These calculated values have been blurred a little, so none is exact.

In this work, the segregation energy at the deepest site for a solid solution of manganese in ruthenium at a temperature of 600 K at the approximate r2SCAN level is about -0.24 eV.
The approximate HSE06 with spin–orbit coupling result for the shift of the electron barrier of Si-site B at the junction of amorphous Hf$_{0.50}$Si$_{0.50}$ with Si (sample no. 3, layer 1, site no. 2, local environment: 3 Hf, 3 Si) is about 0.12 eV.
The table lists the approximate HSE06 binding energy (positive if they attract) (between neutral defects) for the $\mathrm{F_{C}}$-$\mathrm{Vac_{C}}$ associate in 4H-silicon carbide as about 2.11 eV.
Checked the approximate HSE06 transition level above valence band (-1/-2) for the $\mathrm{C_{O}}$-$\mathrm{Y_{Zr}}$ associate in monoclinic HfZrO$_{4}$ (HZO) (Pc, ordered alloy) and got 3.1 eV.
Q: What is the approximate HSE06 transition level below conduction band (0/-1) for $\mathrm{Vac_{O}}$ in o-hafnia (Pca2$_{1}$)? A: 0.91 eV.
According to approximate r2SCAN, the energy relative to the main interface site (in place of As, in the interior of GaAs) for Se in place of As at the interface of Al0.25Ga0.75As on GaAs(001) (1.56×10¹⁴ per cm²) equals 0.04 eV.
This section concerns Al on Hf's site next to interstitial H in HfO2 (Pca21), whose transition level below conduction band (0/-2) in approximate HSE06 is 1.86 eV.
We report the approximate r2SCAN metastable transition level above valence band (-1/-2) for the $\mathrm{La_{Hf}}$-$\mathrm{Si_{Hf}}$ associate in orthorhombic HfO$_{2}$ (hafnia) (Pca2$_{1}$) as 5.04 eV.
Our approximate HSE06 estimate of the binding energy (positive if they attract) (between neutral defects) for C on Ge's site next to Si on Ge's site in diamond-cubic Ge (Fd-3m) is about -0.06 eV.
For the binding energy (positive if they attract) (In_Ga(0) + Zn_Ga(-1) → In_Ga–Zn_Ga(-1)) for the $\mathrm{In_{Ga}}$-$\mathrm{Zn_{Ga}}$ associate in zinc blende gallium arsenide, the approximate r2SCAN value is -0.20 eV.
The shift of the electron barrier for C for Ge in the film (site 11, with 6 Ti and 2 Si as neighbours) at a contact of amorphous Ti0.50(Si,Ge)0.50 on Si0.5Ge0.5, sample 10, according to approximate r²SCAN (Ansatz, unrelaxed), is about -0.10 eV.
Property: segregation energy per defect; system: the W Σ3(112) GB with interstitial H (site 3) and substitutional P (small-volume site); approximate r²SCAN (VASP, on a learned potential's structure, coarse mesh, spin orbit: True) value: about -0.4 eV.
For the 2D heterostructure MgAl$_{2}$S$_{4}$/HfNI (remark: this method failed a lab check: barrier for holes), the hole barrier from the lower sheet into the upper expected from approximate r²SCAN+rVV10 with HSE06 band edges is 0.3 eV.
This section concerns sodium hopping between interstitial positions in wurtzite gallium nitride (q=+1), whose upper bound on the migration barrier (in all three dimensions) in approximate r2SCAN is 2.99 eV.
Going by approximate r2SCAN, the transition level above valence band (0/-1) for the $\mathrm{Mg_{Ga}}$-$\mathrm{Vac_{P}}$ associate in zinc blende gallium phosphide should be 1.49 eV.
